Estimated by a model fitted to DFT

{"formula": "TiSi2(010) [Cmcm] on tetragonal SmSF(001)", "xc": "surrogate r²SCAN+rVV10", "remark": "this method failed a lab check: work of separation", "work of separation [J m⁻²]": 1.65}